TcMn$_6$In$_3$ in P2$_1$/m, monoclinic by ML-r²SCAN → states at the Fermi level 0.565 per eV per atom
Sr$_2$GePt in Amm2, orthorhombic by ML-r²SCAN → states at the Fermi level 0.477 per eV per atom
ZnAuBi$_4$ in C2/c, monoclinic by ML-r²SCAN+rVV10 → states at the Fermi level 0.422 per eV per atom
MnMo5 in C2/m by ML-r²SCAN → states at the Fermi level 0.598 per eV per atom
Cu2Zn2Ga in P-3m1 by ML-r²SCAN → states at the Fermi level 0.219 per eV per atom
Ca$_3$Zn$_3$Ga$_2$ in Cmcm, orthorhombic by ML-r²SCAN → states at the Fermi level 0.494 per eV per atom
LaRhPdGe$_2$ in R-3m, rhombohedral by ML-r²SCAN → states at the Fermi level 0.577 per eV per atom
CuCd$_2$MnS$_4$ in I-42m, tetragonal by ML-r²SCAN → states at the Fermi level 0.365 per eV per atom
La2MnAl3 in P63/mmc by ML-r²SCAN → states at the Fermi level 0.528 per eV per atom
V$_2$Ir in I4/mmm, tetragonal by ML-r²SCAN → states at the Fermi level 0.76 per eV per atom
TaTi5W6 in P-1 by ML-r²SCAN → states at the Fermi level 1.10 per eV per atom
Ir$_2$Rh$_5$Ga in Pbam, orthorhombic by ML-r²SCAN → states at the Fermi level 1.00 per eV per atom
Mg$_4$IrPt$_3$ in Pmmm, orthorhombic by ML-r²SCAN → states at the Fermi level 0.226 per eV per atom
Co4V4Rh in Pbcn by ML-r²SCAN → states at the Fermi level 0.74 per eV per atom
Ti$_4$V$_3$Zn$_4$ in C2/m, monoclinic by ML-r²SCAN → states at the Fermi level 0.649 per eV per atom
Hf$_2$Cu$_2$Al in Cmmm, orthorhombic by ML-r²SCAN → states at the Fermi level 0.674 per eV per atom
Zr$_2$Sc$_3$Al$_3$FeNiSn$_2$ in P-62m, hexagonal by ML-r²SCAN → states at the Fermi level 0.474 per eV per atom
Sc4Co2RuGa in Pnnn by ML-r²SCAN → states at the Fermi level 0.341 per eV per atom
La4SiTlS2 in P2/m by ML-r²SCAN+rVV10 → states at the Fermi level 0.493 per eV per atom
Mg$_{15}$Mn$_4$Ir$_8$Au$_5$ in C2/c, monoclinic by ML-r²SCAN → states at the Fermi level 0.263 per eV per atom
Hf$_2$Ga$_3$NiRu$_3$ in P-6m2, hexagonal by ML-r²SCAN → states at the Fermi level 0.417 per eV per atom
Ba$_{22}$Al$_3$Ge$_{21}$Pd$_8$ in P4$_2$/mnm, tetragonal by ML-r²SCAN → states at the Fermi level 0.339 per eV per atom
Ti3Ni2Ru in P4/mmm by ML-r²SCAN → states at the Fermi level 0.82 per eV per atom
gadolinium tetraboride in P4/mbm, tetragonal by ML-r²SCAN → states at the Fermi level 0.101 per eV per atom
La$_6$GeAs$_2$S$_3$ in Immm, orthorhombic by ML-r²SCAN+rVV10 → states at the Fermi level 0.316 per eV per atom
Pb6AsSe3S2 in C2/m by ML-r²SCAN+rVV10 → states at the Fermi level 0.279 per eV per atom
InNi$_4$Pt in F-43m, cubic by ML-r²SCAN → states at the Fermi level 0.79 per eV per atom
LaZrAg$_4$ in P-1, triclinic by ML-r²SCAN → states at the Fermi level 0.545 per eV per atom
Zr6Mn16Ga7 in Fm-3m by ML-r²SCAN → states at the Fermi level 0.633 per eV per atom
Sn$_2$SrBiTe$_4$ in Amm2, orthorhombic by ML-r²SCAN+rVV10 → states at the Fermi level 0.308 per eV per atom
Sr6Ge2ON in Fm-3m by ML-r²SCAN+rVV10 → states at the Fermi level 0.524 per eV per atom
Sc$_5$NiTe$_2$ in Pbam, orthorhombic by ML-r²SCAN+rVV10 → states at the Fermi level 0.76 per eV per atom